{"compound": "Na2VMo2PO12", "space_group": "P1", "method": "ML-DFT (r2SCAN)", "average linear thermal expansion coefficient at 300 K [ppm/°C]": 15.5}
{"compound": "NiSi2Sb", "space_group": "P-3", "system": "(210)-oriented surface", "method": "ML-r2SCAN+rVV10", "vacuum work function [eV]": 4.64}
{"compound": "Fe8Rh", "space_group": "I4/mmm", "method": "ML-DFT (PBEsol)", "electron-phonon resistivity at 300 K [micro-ohm cm]": 8.9}
{"compound": "a-Zn0.8B0.2O1.1–GaSb interface", "method": "ML-r2SCAN with hybrid band edges", "remark": "a learned potential made the glass; this method failed a lab check", "electron barrier height [eV]": 0.40}
{"compound": "interface of AlGaSb (31.25% Al) with Hg0.3125Zn0.125Cd0.375Mg0.1875Se (substrate: In0.75Al0.25As(001))", "method": "ML-HSE06 + SOC", "remark": "this method failed a lab check", "CBO (Hg0.3125Zn0.125Cd0.375Mg0.1875Se relative to Al0.3125Ga0.6875Sb) [eV]": -1.12}
{"compound": "rhombohedral Ga2O3(0001)/tetragonal Ba2CaWO6(101) junction, lattice match 3", "method": "ML-r2SCAN+rVV10", "remark": "this method failed a lab check", "separation work [J m⁻²]": 1.88}
{"compound": "melt-quenched amorphous As64Sb10Sn26", "method": "ML-r2SCAN+rVV10", "remark": "a learned potential made the glass", "mass density [g cm⁻³]": 5.74}
{"compound": "BaMg2SnPtO7", "space_group": "I-4", "method": "ML-G0W0 with spin-orbit coupling", "predicted band gap Eg [eV]": 4.16}
{"compound": "nickel tungsten oxide", "space_group": "I41/a", "system": "neutral Ni monovacancy (V_Ni), Ni-rich", "method": "ML-DFT (r2SCAN)", "E_form [eV]": 5.01}
{"compound": "In", "space_group": "Fm-3m", "system": "dilute Cu solute", "method": "ML-DFT (r2SCAN)", "solution energy referenced to the solute's elemental chemical potential [eV]": 0.72}
{"compound": "BaLi2SiS4", "space_group": "C2", "method": "ML-r2SCAN+rVV10", "remark": "without LO-TO splitting", "maximum zone-center phonon frequency (no LO-TO splitting) [cm⁻¹]": 537}
{"compound": "BaLaSc6Ga8", "space_group": "Pmma", "method": "ML-DFT (r2SCAN)", "heat of formation [eV per atom]": -0.60}